ML-r2SCAN gives Ca2TmNbO6 in Imm2 a bulk modulus B0 of 139 GPa.
ML-r2SCAN gives HfMnSi2 in Pbam a bulk modulus B0 of 149 GPa.
ML-r2SCAN predicts that ScRhPt2Ga2 in P-3m1 has a bulk modulus B0 of 176 GPa.
ML-PBEsol gives Ca2SiAg2Pt6 in Cmc21 a bulk modulus B0 of 144 GPa.
ML-r2SCAN gives Au2IrO3 in P2 a bulk modulus B0 of 135 GPa.
ML-r2SCAN predicts that FPtGe in P63mc has a bulk modulus B0 of 67 GPa.
ML-r2SCAN+rVV10 gives Pu2UTl3NiSe10 in P63mc a bulk modulus B0 of 37.7 GPa.
ML-r2SCAN gives sodium hexafluoroindate in R-3 a bulk modulus B0 of 43.3 GPa.
ML-r2SCAN+rVV10 predicts that Hg4Sb6O19 in I23 has a bulk modulus B0 of 126 GPa.
ML-r2SCAN gives Ho7Rh3 in P63mc a bulk modulus B0 of 66 GPa.
ML-r2SCAN predicts that GaTiTeSeSCl in P-3m1 has a bulk modulus B0 of 22.4 GPa.
ML-r2SCAN gives NaHfSe2 in P-3m1 a bulk modulus B0 of 54 GPa.